compound; symmetry; system; method; ionization potential (IP) [eV]
(311̄) Mg₂Mn₃O₈ surface; No. 12; -; ML-r2SCAN; 6.6
Li2ZnSiTe4; Pmn21; (010) surface; ML-r2SCAN+rVV10; 5.1
(101̄4) SrCdS₂ surface; No. 166; -; ML-r2SCAN+rVV10; 5.0
(010) LaTiVO₆ surface; No. 2; -; ML-r2SCAN; 7.3
(110) disodium oxide surface; No. 136; -; ML-r2SCAN; 2.7
Li2SnTeO6; P21/c; (001) surface; ML-r2SCAN; 6.5
(102̄) Sn(TeO₃)₂ surface; No. 14; -; ML-r2SCAN+rVV10; 6.7
(100) Mg₂TaN₃ surface; No. 36; -; ML-r2SCAN; 4.9
Sr2B2O5; P-1; (10-2) surface; ML-r2SCAN; 5.2
(110) LuMn₂O₅ surface; No. 55; -; ML-r2SCAN+U; 5.3
TaIn26SnP26; F-43m; (110) surface; ML-r2SCAN; 5.1
Cs6PtC4S10; C2/m; (001) surface; ML-r2SCAN; 4.1